Q: What does ML-r2SCAN+rVV10 give for amorphous Si41Zn33Zr22Mg4 oxide (remark: a learned potential made the glass)?
A: The avg. bond length is 1.902 Å.

Q: What does ML-r2SCAN+rVV10 give for amorphous hafnium tungsten oxide (W/(Hf+W) = 0.1) (remark: a learned potential made the glass)?
A: The avg. bond length is 2.084 Å.

Q: What does ML-r2SCAN+rVV10 give for amorphous Nb62Lu38 oxide (remark: a learned potential made the glass)?
A: The avg. bond length is 2.088 Å.

Q: What does ML-r2SCAN+rVV10 give for a-ZrTaNbOx (Zr:Ta:Nb = 55:31:14) (remark: a learned potential made the glass)?
A: The avg. bond length is 2.067 Å.

Task: estimate the ML-r2SCAN+rVV10 result for a-Ga–In–Te (24 at.% Ga, 7 at.% In and 69 at.% Te) (remark: a learned potential made the glass).
Answer: avg. bond length 2.730 Å

Q: What does ML-r2SCAN give for amorphous Fe61B19Si20 (remark: a learned potential made the glass)?
A: The avg. bond length is 2.452 Å.

Task: estimate the ML-r2SCAN+rVV10 result for amorphous B48Si27La25 oxynitride with 43% N (remark: a learned potential made the glass).
Answer: avg. bond length 1.970 Å

Q: What does ML-r2SCAN+rVV10 give for Zr–B metallic glass (63 at.% Zr and 37 at.% B, 3.098 g/cc) (remark: a learned potential made the glass)?
A: The avg. bond length is 2.419 Å.

Q: What does ML-r2SCAN+rVV10 give for a-BiTaHfOx (Bi:Ta:Hf = 60:22:18) (remark: a learned potential made the glass)?
A: The avg. bond length is 2.194 Å.

Q: What does ML-r2SCAN+rVV10 give for amorphous Sb46Ge22S19Te13 (remark: a learned potential made the glass)?
A: The avg. bond length is 2.682 Å.

Q: What does ML-r2SCAN+rVV10 give for amorphous Ge43Mg37B20 oxide (remark: a learned potential made the glass)?
A: The avg. bond length is 1.833 Å.

Task: estimate the ML-r2SCAN+rVV10 result for a-AlWZrLaOx (Al:W:Zr:La = 53:31:9:7) (remark: a learned potential made the glass).
Answer: avg. bond length 1.918 Å

Task: estimate the ML-r2SCAN+rVV10 result for amorphous Zn53Hf17Ga16Sn14 oxide (remark: a learned potential made the glass).
Answer: avg. bond length 2.012 Å

Q: What does ML-r2SCAN give for Ti–Co–P metallic glass (46 at.% Ti, 34 at.% Co and 20 at.% P) (remark: a learned potential made the glass)?
A: The avg. bond length is 2.677 Å.

Task: estimate the ML-r2SCAN+rVV10 result for a-In-Si-O-N (cation ratio In:Si = 59:41, N/(N+O) = 0.56) (remark: a learned potential made the glass).
Answer: avg. bond length 2.075 Å

Q: What does ML-r2SCAN+rVV10 give for amorphous Zr75Al25 oxide (remark: a learned potential made the glass)?
A: The avg. bond length is 2.072 Å.